# Output of a DFT surrogate for known or invented materials (not first-principles results)

At the ML-DFT (r2SCAN) level, rhombohedral intermetallic Sc<sub>3</sub>Rh<sub>4</sub>Al (R-3m, rhombohedral) shows a reflectance (550 nm) of 44 %.

According to ML-r²SCAN+rVV10, amorphous lead-antimony-tellurium (29 at.% Pb, 24 at.% Sb and 47 at.% Te) (remark: a learned potential made the glass) has a mean coordination of 4.